Estimated by a model fitted to DFT

zinc-blende InP (F-43m), V_P-Cl_i pair
functional: ML-estimated HSE06
binding energy in the neutral charge state: 2.08 eV

4H-SiC, first-neighbour pair formed by the As-on-Si substitution and Mg on the Si sublattice
functional: ML-HSE06
binding energy for As_Si(+1) + Mg_Si(0) → As_Si–Mg_Si(+1): 0.17 eV

cubic Y2O3 (Ia-3), first-neighbour pair formed by one Al atom in place of a host Y atom and the Ni interstitial
functional: surrogate HSE06
remark: shallow levels aren't counted
location of ε(0/-1) above the valence band edge: 5.24 eV

2H-MoS2 (P63/mmc), first-neighbour pair formed by O on the S sublattice and the Sn_Mo substitutional defect
functional: surrogate HSE06
remark: shallow levels aren't counted
-1/-2 level relative to the VBM: 0.66 eV

baddeleyite-type HfO2, substitutional La on the Hf sublattice next to an extra, interstitial N atom
functional: ML-HSE06
pair binding energy at total charge -1: 0.46 eV

silicon, Al atom at an interstitial site carrying total charge +3
functional: surrogate r2SCAN
migration energy: 1.14 eV

zinc-blende ZnSe, Cl on Se's site next to W on Zn's site
functional: surrogate HSE06
remark: shallow levels aren't counted
ε(+1/0) − E_V: 1.85 eV

BN (F-43m), migration of interstitial Pd, zinc-blende, charge 0
functional: ML-HSE06
migration barrier: 1.02 eV

monoclinic ZrO2, Fe interstitial with the O vacancy as its nearest neighbour
functional: surrogate HSE06
pair binding energy (v_O(0) + Fe_i(0) → v_O–Fe_i(0)): 0.94 eV

alpha-quartz SiO2 (P3221), C on O's site next to Lu on Si's site
functional: estimated HSE06
remark: shallow levels aren't counted
transition level above valence band (-2/-3): 6.1 eV

bixbyite In2O3, Si atom at an interstitial site, q = 0
functional: ML-r2SCAN
rate-limiting migration barrier: 1.53 eV

germanium, nearest-neighbor pair of an extra, interstitial F atom and a Be_Ge substitution
functional: estimated HSE06
binding energy for all-neutral constituents: 1.49 eV

theta-Al2O3, W-on-Al substitution next to the H interstitial
functional: surrogate HSE06
Fermi-level-dependent binding energy at mid-gap: 0.01 eV

A-type La2O3, P on O's site next to interstitial H
functional: estimated HSE06
complex binding energy for total charge +6: -0.3 eV

rhombohedral LiTaO3, La interstitial with charge +3
functional: ML-r2SCAN
migration energy: 3.28 eV

wurtzite GaN, F in place of one N atom next to interstitial N
functional: surrogate HSE06
remark: shallow levels aren't counted
transition level below conduction band (+2/+1): 2.88 eV

Hf0.5Zr0.5O2 in hafnia's polar orthorhombic form, with Hf and Zr in alternate (001) planes, 1NN complex of one Al atom in place of a host Zr atom with P substituting for O
functional: ML-estimated HSE06
energy lowering upon pairing, Al_Zr(-1) + P_O(+1) → Al_Zr–P_O(0): 1.3 eV

anatase TiO2 (I41/amd), one S atom in place of a host O atom directly beside the V_Ti defect
functional: ML-predicted HSE06
binding energy (positive if they attract) (S_O(+2) + v_Ti(-4) → S_O–v_Ti(-2)): 2.42 eV

cubic CeO2, extra, interstitial N atom beside a C atom at an interstitial site
functional: ML-HSE06
binding energy for all-neutral constituents: 1.92 eV

InGaZnO4 (P2/m), complex of a S atom occupying an O site and a H atom at an interstitial site, an ordered alloy
functional: ML-predicted HSE06
binding energy at E_F = the conduction band's bottom: 0.15 eV

wurtzite AlN, Zr_Al substitution beside Fe at an Al site
functional: surrogate HSE06
remark: shallow levels aren't counted
energy of the +1/0 transition above the valence band top: 2.61 eV

B1 MgO, Ti replacing a Mg atom beside Ti replacing a Mg atom
functional: ML-predicted HSE06
binding energy (positive if they attract) (between neutral defects): 0.35 eV

wurtzite BeO (P63mc), single Si atom replacing Be next to Fe at a site normally held by Be
functional: ML-estimated HSE06
remark: shallow levels aren't counted
transition level above valence band (0/-1): 7.47 eV

2H-WSe2 (P63/mmc), one La atom in place of a host W atom immediately neighbouring the S_Se substitutional defect
functional: surrogate HSE06
equilibrium binding energy at mid-gap: 0.3 eV